Room-temperature ML-estimated band-gap energy of Sr$_{0.2}$Ba$_{3.8}$OBr$_{6}$: 5.64 eV
Room-temperature ML-estimated Debye temperature of Sb$_{0.6}$As$_{0.4}$ (Im-3m): 155 K
Room-temperature ML-estimated lattice thermal conductivity of dipotassium diselenide: 2.81 W/(m K)
Room-temperature ML-estimated atomic volume of ClSSc: 23 Å³ per atom